Task: estimate the ML-r2SCAN result for Ti2InCo3 (space group Pmm2, #25).
Answer: elastic constant C33 235 GPa

Task: estimate the ML-r2SCAN result for CuSi2 (space group I4/m, #87).
Answer: elastic constant C33 188 GPa

Q: What does ML-r2SCAN+rVV10 give for SrPdTe (space group P-6m2, #187)?
A: The elastic constant C33 is 69 GPa.

Q: What does ML-r2SCAN give for CaAg2Nb (space group P63/mmc, #194)?
A: The elastic constant C33 is 102 GPa.

Task: estimate the ML-r2SCAN result for LuNi12 (space group I4/mmm, #139).
Answer: elastic constant C33 302 GPa

Q: What does ML-r2SCAN give for Cs3Na18Hg8Ir4 (space group Cmmm, #65)?
A: The elastic constant C33 is 31 GPa.

Q: What does ML-r2SCAN+rVV10 give for C4H13NO6Ta2Zn (space group P-1, #2)?
A: The elastic constant C33 is 44 GPa.

Task: estimate the ML-r2SCAN result for Nb3Ni4As4 (space group Pm, #6).
Answer: elastic constant C33 277 GPa

Q: What does ML-r2SCAN give for Sr2Ca4Th5Zn6Ru3 (space group P-6m2, #187)?
A: The elastic constant C33 is 62 GPa.

Q: What does ML-r2SCAN give for Sc3PdO6 (space group R-3, #148)?
A: The elastic constant C33 is 247 GPa.

Q: What does ML-r2SCAN give for Ca3ZrAg4Bi12Rh12 (space group R3m)?
A: The elastic constant C33 is 142 GPa.

Q: What does ML-r2SCAN+rVV10 give for C10H11V3O (space group Cc, #9)?
A: The elastic constant C33 is 43 GPa.

Q: What does ML-r2SCAN give for Co4Ga3S5 (space group R3, #146)?
A: The elastic constant C33 is 181 GPa.

Task: estimate the ML-r2SCAN result for Ta14Co4Si8Ge7 (space group P4/mmm, #123).
Answer: elastic constant C33 332 GPa

Task: estimate the ML-r2SCAN+U result for Sr4Be7ZnCl24 (space group P1).
Answer: elastic constant C33 38 GPa

Q: What does ML-r2SCAN+U give for MgMn5Ti(PO4)6 (space group P3221, #154)?
A: The elastic constant C33 is 184 GPa.

Task: estimate the ML-r2SCAN result for Hf3Ga6Fe4Sn6B3 (space group Pm, #6).
Answer: elastic constant C33 169 GPa

Task: estimate the ML-r2SCAN result for AgIn2Rh8 (space group C2/m).
Answer: elastic constant C33 315 GPa

Q: What does ML-r2SCAN give for Mn2Ni9Ag (space group P4/mmm, #123)?
A: The elastic constant C33 is 248 GPa.

Q: What does ML-r2SCAN+rVV10 give for C2H8Co3O10S2 (space group P21/c, #14)?
A: The elastic constant C33 is 82 GPa.

Q: What does ML-r2SCAN give for YScO2Se (space group P21/m)?
A: The elastic constant C33 is 179 GPa.

Task: estimate the ML-r2SCAN result for Cs4ThMo4O16 (space group P2/c, #13).
Answer: elastic constant C33 53 GPa

Q: What does ML-r2SCAN give for CaHfIr2Si (space group I-4m2)?
A: The elastic constant C33 is 210 GPa.

Task: estimate the ML-r2SCAN result for Cu6Ge3Bi8Te15 (space group C2/c, #15).
Answer: elastic constant C33 63 GPa